Estimated by a model fitted to DFT

Formula; Symmetry; System; Method; Remark; Result
α-quartz SiO2; -; nearest-neighbor pair of a F_i interstitial and K replacing a Si atom; ML-HSE06; shallow levels aren't counted; CBM-referenced depth of ε(-1/-2) 4.79 eV
Hf0.5Zr0.5O2 in hafnia's polar orthorhombic form, with Hf and Zr in alternate (001) planes; -; one C atom in an interstitial position and La on the Zr sublattice on neighbouring sites; ML-predicted HSE06; shallow levels aren't counted; 0/-1 thermodynamic level below the CBM 2.37 eV
HfSiO4; I41/amd; 1NN complex of the Nb_Si substitutional defect with Ti at a site normally held by Si; estimated HSE06; shallow levels aren't counted; energy of the +1/0 transition below the conduction band bottom 2.86 eV
bixbyite In2O3; Ia-3; Te on O's site next to interstitial Cu; ML-estimated HSE06; shallow levels aren't counted; charge transition level (+6/+5) below the conduction band minimum 2.38 eV
4H-SiC; -; Se_Si-V_Si complex; ML-HSE06; shallow levels aren't counted; transition level below conduction band (+1/0) 1.76 eV
monoclinic HfO2; P21/c; interstitial N next to interstitial Ni; ML-HSE06; shallow levels aren't counted; CBM-referenced depth of ε(+3/+2) 3.81 eV